Output of a DFT surrogate for real and hypothetical materials (not first-principles results):

| crystal | theory | band offset VBM(film) − VBM(substrate) [eV] |
|---|---|---|
| GaP (100) [F-43m]/Cr2O3 (01-12) [R-3c] stack | ML-r2SCAN+rVV10 with HSE06 band edges | 2.07 |